Task: estimate the ML-r2SCAN+rVV10 result for Na$_2$MoO$_2$F$_4$·H$_2$O in P2$_1$2$_1$2$_1$, no. 19.
Answer: effective mass of a hole (m*$_h$) 23.8 m0

Task: estimate the ML-r2SCAN result for Si$_3$Ge$_3$Te$_4$Ir$_2$Se$_4$ in P2/c, no. 13.
Answer: effective mass of a hole (m*$_h$) 0.37 m0